Surrogate-model predictions for possibly hypothetical materials (not simulated directly).

amorphous Sn0.8In0.2O1.9 on Ga2AsSb by ML-r2SCAN with hybrid band edges (remark: a learned potential made the glass; this method failed a lab check) → electron barrier height -0.8 eV
a-Si₀.₆La₀.₄O₁.₈/Si by ML-r2SCAN with hybrid band edges (remark: a learned potential made the glass; this method failed a lab check) → electron barrier height 2.5 eV